Properties predicted by machine learning for real and hypothetical materials:

| Compound | Space group | System | Theory | Energy to exchange two nearby atoms [eV] |
|---|---|---|---|---|
| Ag₅CuS₃ | C2/m | Ag–Cu antisite pair, charge: 0 | ML-r²SCAN | 0.28 |
| NiOs | I4₁/amd | Os–Ni antisite pair, charge: 0 | ML-r²SCAN | 0.46 |
| Ca₂TaO₃N | Pnma | N–O antisite pair, charge: 0 | ML-r²SCAN | 0.50 |
| CoAlCr₄S₈ | F4̄3m | Co–Al antisite pair, charge: 0 | ML-r²SCAN | 0.57 |
| ScCuP | P6̄2m | Cu–Sc antisite pair, charge: 0 | ML-r²SCAN | 2.69 |
| Al₃Se₄ | R3̄m | Al–Se antisite pair, charge: 0 | ML-r2SCAN+rVV10 | 3.98 |
| Cu₂ZrO₃ | C2/m | Cu–Zr antisite pair, charge: 0 | ML-r²SCAN | 1.97 |
| AgBi6S9 | C2/m | Ag and Bi on each other's sites, charge: 0 | ML-r2SCAN+rVV10 | -0.06 |
| Cr₄CuBe₇ | P3̄m1 | Be–Cr antisite pair, charge: 0 | ML-r²SCAN | 0.44 |
| PtAg | P2₁3 | Ag–Pt antisite pair, charge: 0 | ML-r²SCAN | 0.11 |
| Ca2Y9ZnS12 | P-6m2 | Y and Ca on each other's sites, charge: 0 | ML-r²SCAN | -0.11 |
| Sc5Si3 | P63/mcm | Si and Sc on each other's sites, charge: 0 | ML-r²SCAN | 5.08 |